The following values are all machine-learning estimates of the named functional's results, rather than calculations or measurements. Some random noise has been added.

The predicted E$_b$ (neutral pair from neutral constituents, energy cost of separating the pair) for the Br$_\text{O}$–Cr$_\text{i}$ complex in monoclinic InGaZnO$_4$ (IGZO) (P2/m, ordered mixed crystal), using ML-HSE06, is -1.2 eV.
ML-r2SCAN predicts the best-site segregation energy for sulfur at an interstitial site at the Si(001) face beneath a layer of Bi (remark: an idealized interface) to be about -3.02 eV.
The ML-r2SCAN functional places the interfacial dopant segregation energy for aluminum occupying one Ge site at an interface site in the SrSi (relaxed from COD 1538529)/Ge(001) stack (remark: an idealized interface) at -0.5 eV.
We report the ML-HSE06 association energy (isolated defects minus complex) for neutral defects for Fe on La's site next to interstitial Cr in hexagonal La2O3 (P-3m1) as 3.6 eV.
When O on N's site next to interstitial vanadium in wurtzite AlN (P63mc) is treated with ML-HSE06, the binding energy (positive if they attract) (between neutral defects) is 0.72 eV.
Our ML-r2SCAN estimate of the dopant segregation energy (positive if the dopant prefers the semiconductor interior to every interface site) for an extra sulfur atom between lattice sites at the boundary between Ge(111) and a film of In (body-centred tetragonal) (remark: an idealized interface) is about -2.4 eV.
Turning to the O_i defect in the interfacial region of VPt/SiGe(110) (remark: an idealized interface), the ML-r2SCAN bulk-to-interface segregation energy amounts to -0.8 eV.
For a Li interstitial adjacent to an Au-for-Ge substitution (Li_i–Au_Ge) in zinc-blende Si0.5Ge0.5 (ordered alloy), ML-HSE06 gives the association energy for neutral pair from neutral constituents (positive if bound) as 1.5 eV.
Density functional theory with ML-HSE06 puts the E_bind (energy released on pairing) for neutral pair from neutral constituents for the Mn_i–Hf_i pair in gallium arsenide at about 1.9 eV.
Q: What is the ML-HSE06 binding energy of the complex (neutral defects, positive = bound) for C on Ge's site next to interstitial Zn in zinc-blende SiGe (F-43m, an ordered alloy)? A: 0.9 eV.
